Rough figures, taken from calculations and perturbed at random

wurtzite AlN, nearest-neighbor pair of an extra, interstitial N atom and Si on the Al site by approximate HSE06 → +2/+1 ionization level above the VBM 1.93 eV
hexagonal La2O3, F_O-O_i pair by approximate HSE06 (remark: the host may rearrange around F_O–O_i(+2); the host may rearrange around F_O–O_i(+1)) → +2/+1 ionization level above the VBM 0.47 eV
4H-SiC in P63mc, single Mg atom replacing Si in the first coordination shell of one B atom in place of a host C atom by approximate HSE06 (remark: B_C–Mg_Si(+3) can rearrange into a lower defect; B_C–Mg_Si can rearrange into a lower defect) → transition level for +3/-1 relative to the VBM 0.38 eV
quartz-type GeO2, complex of Hf in place of one Ge atom and a V_O vacancy by approximate HSE06 → E(+2/0) − E_VBM 3.07 eV
polar orthorhombic HfO2, Al_Hf-Ta_Hf complex by approximate HSE06 → thermodynamic charge transition level (+1/0) from the valence band 0.76 eV
alpha-Al2O3 in R-3c, C on O's site next to Ge on Al's site by approximate HSE06 (remark: C_O–Ge_Al(+4) may not be converged; C_O–Ge_Al(+3) has rearranged away from the named sites; the host may rearrange around C_O–Ge_Al(+4)) → thermodynamic charge transition level (+4/+3) from the valence band 1.43 eV
Hf0.5Zr0.5O2 in hafnia's polar orthorhombic form, with Hf and Zr in alternate (001) planes, Sr substituting for Hf and the H interstitial side by side by approximate HSE06 (remark: the host may rearrange around Sr_Hf–H_i(+1)) → +1/-1 level relative to the VBM 1.33 eV
wurtzite GaN in P63mc, Al on the Ga site paired with an extra, interstitial F atom by approximate HSE06 (remark: Al_Ga–F_i can rearrange into a lower defect) → transition level above valence band (+1/-1) -0.15 eV
bulk 2H-WSe2, first-neighbour pair formed by an empty Se lattice site and H at an interstitial site by approximate HSE06 → transition level for 0/-1 relative to the VBM 1.56 eV
silicon, Au on Si's site next to Ge on Si's site by approximate HSE06 (remark: at or just beyond a band edge in HSE06) → ε(-1/-2) referenced to the valence band edge 1.16 eV
low quartz (SiO2), nitrogen at an oxygen site paired with an extra, interstitial lithium atom by approximate HSE06 → +1/0 level relative to the VBM 1.94 eV
sinoite (Si2N2O), P on Si's site by approximate HSE06 (remark: some electrons of P_Si(-3) may be the host's own) → transition level above valence band (-1/-3) 6.06 eV